All results below come from a machine-learned surrogate that estimates what the named method would give; none is a calculation or measurement. Some random noise has been added.

For Ag(001) on Mo2C(111) (ζ-Fe2N structure) with 7.1e14 S atoms per square centimetre trapped beneath the film (remark: this method has passed no lab check, and failed one on pairs that react), the relaxed separation work at the ML-predicted r2SCAN+rVV10 level of theory is 1.0 J/m2.
ML-predicted r2SCAN+rVV10 predicts the impurity-modified work of separation for Sn(100) on lithium niobate-type LiNbO3(11-20) with 5.7e14 atoms/cm² of Cl between them (remark: this method failed a lab check: a work of adhesion's change between two substrates) to be 0.8 J/m2.
The predicted work of separation after relaxation for a layer of Au(111) on a substrate of TiSi2(111) (C49 structure) with 1 ML of F sandwiched between them (remark: not checked against measurements), using ML-predicted r2SCAN, is 0.07 J/m².
In this work, the relaxed separation work (lower of the values for leaving the impurity on the film or on the substrate) for an interface holding N at 0.65 monolayer coverage between Rh(111) and MgO(110) (rock salt structure) (remark: not checked against measurements) at the ML-predicted r2SCAN level is about 0.5 J/m².
